According to ML-r²SCAN+rVV10 with HSE06 band edges, a hexagonal ZnO(10-10)/cubic Rb2TeCl6(100) junction has a hole barrier from ZnO into Rb2TeCl6 of 0.3 eV. According to ML-r²SCAN+rVV10 with HSE06 band edges, a cubic SrTiO3(110)/rhombohedral YOF(0001) junction has a hole barrier from SrTiO3 into YOF of 0.4 eV.